Estimates, from a fitted model

Columns: ML-estimated formation enthalpy per atom [eV/atom]; ML-estimated Young modulus [GPa]; ML-estimated heat conductivity [W/(cm K)]; ML-estimated rigidity modulus [gigapascals]
TmN6 | 0.00, 56, 0.0373, 22.2
Li1.04In0.96 | -0.29, 47.5, 0.254, 19.0
Ti0.7Ta0.3O2 | -3.20, 259, 0.0398, 99
Al3Pt10 | -0.71, 238, 0.194, 89
GdAlSi3Pt3 | -0.96, 152, 0.137, 58
Na2Se3 | -0.77, 28.3, 0.0103, 11.0
CuC3 | 0.52, 129, 0.222, 52
NaH3F4 | -2.04, 21.2, 0.0272, 8.4
Sn3Ru | -0.18, 112, 0.068, 41.6
Ca2Ni (Fm-3m) | -0.11, 34.8, 0.300, 13.5
NbAl1.9Cu0.1 | -0.41, 224, 0.162, 90
CaH4Br2O2 | -1.52, 28.8, 0.0145, 11.2
Mn0.82Zn0.18O | -1.97, 145, 0.051, 57
K4MgRe2H20 | -0.22, 27.4, 0.0188, 11.1
PPd | -0.49, 134, 0.177, 48.0
Ce0.96Os0.04B6.2 (Pm-3m) | -0.53, 289, 0.346, 121
AlZnF5 | -3.35, 115, 0.0402, 45.0
Cs5AlH8 | -0.34, 19.6, 0.0107, 7.8
CrBi3 | 0.01, 40.0, 0.068, 14.9
Co3.4Mo9.6 | 0.00, 288, 0.161, 102
Li2PdI6 | -0.68, 17.5, 0.0127, 6.6
ErV | 0.07, 75, 0.141, 29.6
Cs2KEuI6 | -1.67, 13.5, 0.0064, 5.2
Zr0.94Bi0.06O2 | -3.66, 213, 0.0460, 81